Estimated by a model fitted to DFT

Formula	Method	Interfacial work of separation [J/m^2]
CuCl (100)/MgSe (100) interface	surrogate r2SCAN+rVV10	0.7